Predictions of a model fitted to DFT for real and hypothetical materials:

| crystal | symmetry | theory | longitudinal sound velocity [km/s] |
|---|---|---|---|
| zirconium scandium nitride Zr2Sc7N6 | #166 | ML-r²SCAN | 7.6 |